These calculated values have been blurred a little, so none is exact.

Density functional theory with approximate r²SCAN puts the grain boundary segregation energy per defect for the O-doped Mo Σ3(110) twist GB (interstitial site 1) at -1.51 eV.
Based on approximate r²SCAN, the (0/2+) CTL above the VBM for a P monovacancy neighboring an O-for-P substitution (V_P–O_P) in cubic GaP (remark: the host may rearrange around O_P–v_P(+2); the host may rearrange around O_P–v_P(0); O_P–v_P can rearrange into a lower defect) is estimated at about 0.12 eV.
We consider an O monovacancy neighboring a N-for-O substitution (V_O–N_O) in monoclinic Ga2O3, for which the approximate HSE pairing energy (neutral pair from neutral constituents, positive if bound) is 1.02 eV.
The table lists the approximate HSE pairing energy (Fermi level at the valence band maximum, positive if bound) for a Si-for-Ga substitution neighboring a C-for-N substitution (Si_Ga–C_N) in wurtzite GaN (remark: the host may rearrange around C_N(+3)) as about -0.5 eV.
For a system consisting of antisite O on the N sublattice neighboring a F-for-O substitution (O_N–F_O) in N2OSi2 (Cmc2_1, No. 36) (remark: the host may rearrange around F_O(0)), the approximate HSE pairing energy (neutral pair from neutral constituents, positive if bound) is about 3.53 eV.
Approximate HSE energy on the Sb site in the first atomic layer of GaSb relative to the main interface site for carbon occupying the antimony site at the boundary between the InAs layer and the underlying GaSb(001) (2D concentration of 1.33×10¹⁴ atoms per cm²): 0.0 eV.
Evaluating the dopant energy at the interface relative to that in bulk Si0.5Ge0.5 for Cl as an interstitial at the interface of Si0.5Ge0.5 on Si(001) (1.69×10¹⁴ per cm²) (remark: the alloy is an ordered stand-in) with approximate r²SCAN gives 0.00 eV.
Result for a substitutional P impurity neighboring a substitutional B impurity (P_Si–B_Si) in diamond cubic Si (Fd-3m, No. 227), approximate r²SCAN level, minimum computed energy of the pair at 4.52 Å relative to the pair at its shortest separation (total charge 0): about 0.0 eV.
For a Σ19(116) grain boundary in W with B at interstitial site 2, approximate r²SCAN (Ansatz, on a learned potential's structure, grain ang: 16, mesh ang: 32, relaxed ang: 10) gives the grain boundary segregation energy per defect as about -4.53 eV.
In the approximate r²SCAN+rVV10 description of Im-3m Nb(100) on R-3 CaMgC2O6(10-14) (remark: this method failed a lab check: work of separation), the work of interfacial separation is 1.4 J m⁻².
When In migration by the vacancy mechanism in Cu (Fm-3m, fcc, on Cu's site, paired with a vacancy of Cu) is treated with approximate r²SCAN, the dopant–vacancy binding energy (positive for a bound pair) is about 0.3 eV.
For reference, the approximate r²SCAN grain boundary segregation energy per defect for a Σ11(113) grain boundary in Cu with a vacancy at the tight site in a 2-fold supercell is about -0.28 eV.
Note that the approximate r²SCAN+rVV10 with HSE06 band edges conduction band offset ΔEc (positive if lower in Mo0.5W0.5Se2) for monolayer Sb2Te3 stacked on monolayer MoxW1−xSe2 (x = 0.5) is -0.95 eV.
Approximate r²SCAN pairing energy ((S_O-F_i)²⁺ from S_O²⁺ + F_i⁰, positive if bound) for the F interstitial neighboring a S-for-O substitution (F_i–S_O) in monoclinic HfO2 (P2_1/c, No. 14) (remark: S_O–F_i can rearrange into a lower defect; the host may rearrange around F_i(0); F_i can rearrange into a lower defect): 2.53 eV.
For a substitutional Al impurity neighboring a substitutional Al impurity (Al_C–Al_C) in C (Fd-3m, No. 227), we find the approximate r²SCAN (0/1+) CTL above the VBM to be 0.08 eV.
Question: For monolayer PtSe2 stacked on monolayer SnS2, what is the conduction band offset ΔEc (positive if lower in SnS2) in approximate r²SCAN+rVV10 with HSE06 band edges? Answer: 1.50 eV.
If approximate HSE is used for an O monovacancy neighboring a Cl-for-O substitution (V_O–Cl_O) in monoclinic O2Zr (remark: Cl_O–v_O(+5) may not be converged), the resulting metastable (4+/5+) CTL below the CBM is 4.56 eV.
Approximate HSE06 + spin-orbit coupling | In0.125Al0.875As0.125Sb0.875/AlSb on InAs(001) | valence band offset ΔEv (positive if lower in AlSb) | -0.1 eV
